Estimated by a model fitted to DFT

crystal & space group & system & method & remark & result \\
\hline
2H-WSe2 & - & complex of substitutional Sc on the W sublattice and a Zr_W substitution & ML-predicted HSE06 & - & charge-conserving binding energy for Sc_W(0) + Zr_W(-1) → Sc_W–Zr_W(-1) 0.74 eV \\
Ru & P63/mmc & Cl migration by the vacancy mechanism, hcp, on Ru's site, paired with a vacancy of Ru & estimated r2SCAN & - & hopping barrier for long-range diffusion 1.77 eV \\
β-Ga2O3 & C2/m & complex of Fe on the Ga site and a K atom at an interstitial site & ML-HSE06 & shallow levels aren't counted & (+1/0) level measured from the valence band maximum 3.19 eV \\
alpha-Al2O3 & R-3c & complex of substitutional As on the O site and Si on the Al sublattice at nearest-neighbour separation & estimated HSE06 & shallow levels aren't counted & +1/0 charge-state transition energy above the VBM 3.02 eV \\
rhombohedral LaAlO3 & - & Hf on Al's site next to In on La's site & ML-HSE06 & - & binding energy of the -1 complex 0.27 eV \\
4H-SiC & P63mc & N on Si's site next to Sc on Si's site & surrogate HSE06 & - & complex binding energy with E_F at the conduction band's bottom 0.29 eV \\
monoclinic HfO2 & - & interstitial F atom adjacent to the Fe interstitial & estimated HSE06 & - & binding energy (Fermi level at mid-gap) 0.53 eV \\
C & Fd-3m & interstitial Ni next to interstitial Ni & ML-predicted HSE06 & - & pair binding energy for a Fermi level at mid-gap 1.03 eV \\